Machine-learning estimates for possibly hypothetical materials:

ML-r²SCAN+rVV10 run on amorphous Ti60Zr28Hf12 oxide (remark: a learned potential made the glass) finished: density ρ = 5.13 g cm⁻³
ML-r²SCAN+rVV10 run on amorphous titanium zirconium silicon oxide (Zr/(Ti+Zr+Si) = 0.37, Si/(Ti+Zr+Si) = 0.18) (remark: a learned potential made the glass) finished: density ρ = 4.21 g cm⁻³